Estimated by a model fitted to DFT

With ML-estimated HSE06, we obtain for the nearest-neighbour configuration of the Cl interstitial and Sn at a site normally held by B in hexagonal BN an association energy for Sn_B(+1) + Cl_i(+1) → Sn_B–Cl_i(+2) of -0.87 eV.
With ML-predicted HSE06, we obtain for one Mg atom in place of a host Ga atom in the first coordination shell of an empty N lattice site in wurtzite GaN (remark: shallow levels aren't counted) a transition level above valence band (+2/0) of 0.77 eV.
Calculations on the first-neighbour pair formed by an extra O atom between lattice sites and the Ni_i defect in monoclinic HfO2 with ML-HSE06 yield a binding energy (positive if they attract) (Fermi level at the host's own trapped hole's level) of -1.3 eV.
With ML-predicted HSE06, we obtain for a complex of Y on the Zn site and an O_i interstitial in zinc-blende ZnTe a binding energy with the Fermi level at the valence band's top of 0.33 eV.
With ML-predicted HSE06, we obtain for a nearest-neighbor pair of Pt in place of one Si atom and a Pd atom occupying a Si site in silicon (remark: shallow levels aren't counted) a transition level below conduction band (-1/-2) of 0.09 eV.
Calculations on a complex of a Ni_C substitution and a hydrogen interstitial in C (Fd-3m) with ML-predicted HSE06 yield a complex binding energy, Ni_C(0) + H_i(0) → Ni_C–H_i(0) of 2.23 eV.
With ML-predicted HSE06, we obtain for the first-neighbour pair formed by substitutional As on the Zr site and La on the Zr sublattice in Hf0.5Zr0.5O2 in hafnia's polar orthorhombic form, with Hf and Zr in alternate (001) planes (remark: shallow levels aren't counted) a thermodynamic charge transition level (+1/0) from the valence band of 0.72 eV.
Calculations on mobile interstitial Hf with charge +2 in In2O3 (Ia-3) (bixbyite) with estimated r2SCAN yield a rate-limiting migration barrier of 1.94 eV.
Calculations on the Al_Ge-N_i pair in α-Ge with estimated HSE06 yield a binding energy of the 0 complex of 1.06 eV.
With estimated HSE06, we obtain for Fe at a Zr site paired with a N_O substitution in monoclinic ZrO2 (P21/c) (remark: shallow levels aren't counted) a ε(+1/-2) measured down from the conduction band edge of 2.9 eV.
Calculations on the Be_Al-Fe_Al pair in wurtzite AlN with ML-estimated HSE06 (remark: shallow levels aren't counted) yield a thermodynamic charge transition level (-1/-2) from the valence band of 3.94 eV.
With ML-estimated HSE06, we obtain for the nearest-neighbour configuration of a single C atom replacing O and the La_Sr substitutional defect in tetragonal SrTiO3 (I4/mcm) a fixed-charge binding energy for C_O(+4) + La_Sr(+1) → C_O–La_Sr(+5) of -0.11 eV.
Calculations on interstitial O immediately neighbouring S on the Se sublattice in 2H-WSe2 (P63/mmc) with estimated HSE06 yield an association energy for S_Se(0) + O_i(-2) → S_Se–O_i(-2) of 0.19 eV.
Calculations on Na substituting for Al next to interstitial Na in alpha-Al2O3 (R-3c) with estimated HSE06 (remark: shallow levels aren't counted) yield a transition level above valence band (+2/+1) of 0.32 eV.
Calculations on B on C's site next to Ge on Si's site in 3C-SiC with surrogate HSE06 yield a binding energy (positive if they attract) (Fermi level at the conduction band's bottom) of 0.1 eV.
Calculations on Ga replacing a Zr atom next to Hf substituting for Zr in ZrSiO4 (I41/amd) with ML-estimated HSE06 (remark: shallow levels aren't counted) yield a (0/-1) level measured from the valence band maximum of 0.69 eV.